Estimates, from a fitted model

Columns: ML-estimated total thermal conductivity [W/(cm K)]; ML-estimated melting temperature [K]; ML-estimated volume per atom [Å³ per atom]; ML-estimated ΔH_f [eV/atom]; ML-estimated bulk modulus K [GPa]
C1 Se1 | 0.061 312 25.8 0.64 6.6
Br3 Li3 Mn1 O11 | 0.015 713 13.34 -0.84 33.9
Ag1 Cr1 Se4 | 0.010 978 21.7 -0.37 52
Ce2 Fe8 Ge2 Ni1 Pt2 | 0.09 1456 15.23 -0.39 128
Sc0.18Yb1.82Si2O7 | 0.042 2167 12.42 -3.49 151
Ga5 P3 Sb2 | 0.13 1177 23.3 -0.38 76
Bi4Si3S12 | 0.009 1087 24.1 -0.54 32.4
C1 F7 In1 O3 Sr3 | 0.010 1333 14.01 -3.24 65
Si0.99Ge0.01O2 | 0.057 1492 12.93 -3.14 40.4
Cs2TbInAg4I12 | 0.0023 777 39.5 -0.95 12.9
B3 Gd1 O10 Zn4 | 0.027 1475 11.14 -2.49 129
LiNi4Ge | 0.21 1297 11.65 -0.29 151
EuFe2Bi2 | 0.054 1179 23.3 -0.25 37.6
Co4 P3 Sc2 [P-62m, hexagonal] | 0.058 1740 12.57 -1.03 177
Ba1 Mn1 Mo1 O10 Se2 | 0.014 1065 14.67 -1.80 47.8
Ag1 Cl6 Cs2 I3 | 0.0035 473 34.7 -1.03 11.0